* Be2(BO3)Cl (space group R-3c), at 300 K: ML-r²SCAN isotopically pure lattice thermal conductivity 9.4 W/(m K)
* magnesium selenide (space group F4̄3m), (110)-oriented surface: ML-r²SCAN surface energy 0.54 J/m2
* B6 Ni20 Zr3 (space group Fm3̄m): ML-r²SCAN shear modulus 93 GPa
* Mg1 Te7 Tl4 (space group P1): ML-HSEsol electronic permittivity 12.6
* amorphous Hf68Al18Ge14 oxide: ML-r2SCAN+rVV10 (remark: a learned potential made the glass) Young's modulus 140 GPa
* BaₓSr₁₋ₓHfO₃ (x = 0.5)/LaAlₓY₁₋ₓO₃ (x = 0.75) heterostructure, (001) orientation, at the in-plane lattice constant of PrScO₃: an ML model of a dielectric-dependent hybrid+SOC (remark: this method failed a lab check) electron barrier from the first layer into the second 0.65 eV
* As16 S16 Sc1 Ta24 (space group Pm): ML-HSE predicted band gap 0.00 eV
* WOCl4 (space group I4): ML-r2SCAN+U (remark: without LO-TO splitting) highest zone-center phonon frequency 802 cm-1
* LaGaO₃/NaTaO₃ heterostructure, (001) orientation, at the in-plane lattice constant of LaScO₃: an ML model of a dielectric-dependent hybrid+SOC (remark: this method failed a lab check) hole barrier from the first layer into the second 0.03 eV
* S4 Si3 (space group C2/m): ML-r2SCAN+rVV10 predicted band gap 0.60 eV
* Li2PtF6 (space group R-3), (10-11) surface, from the bulk band edges: ML-r2SCAN+rVV10 ionization energy 8.42 eV
* Be4Ga4SbAs3Te4 (space group P2221): ML-r2SCAN+rVV10 (remark: without LO-TO splitting) highest zone-center phonon frequency 524 cm-1
* Ir₃Zr/Al₂O₃ interface: ML-r²SCAN (remark: a learned potential made the glass) unrelaxed work of separation 2.33 J/m²
* Ca1 Cr1 In1 S4 (space group Imma), V_{S}⁰, S-rich conditions: ML-r²SCAN formation energy 2.86 eV
* Au1 Ga4 In4 Li12 S3 Sb12 (space group C2/m): ML-r²SCAN formation energy -0.60 eV/atom
* Mo2 N4 Se5 Th2 (space group Pm): ML-evGW0 predicted band gap 1.27 eV
* Al32SnGe15S16 (space group P-4), Al and S on each other's sites, charge: 0: ML-r2SCAN+rVV10 energy to exchange two nearby atoms 2.73 eV
* Al3 F1 O4 (space group Cc): ML-HSE predicted band gap 7.18 eV
* Ir1 Mn3 Pd2 Pt4 V1 (space group C2/m), (100)-oriented surface: ML-r²SCAN work function 4.56 eV
* Au5Sn on H-terminated diamond(111): ML-r2SCAN with HSE06 band edges (remark: this method failed a lab check) electron barrier 4.81 eV
* Ti4SnGeC2 (space group P21/m): ML-HSE predicted band gap 0.00 eV
* Mg1 O2 Ru1 (space group P2₁/m): ML-r2SCAN+U bulk modulus 190 GPa
* GdAl3 (space group R-3m), (0001) surface: ML-r²SCAN work function 3.82 eV
* silicon tantalum aluminum oxide glass (Ta/(Si+Ta+Al) = 0.29, Al/(Si+Ta+Al) = 0.13): ML-r²SCAN (remark: a learned potential made the glass) formation energy -2.94 eV/atom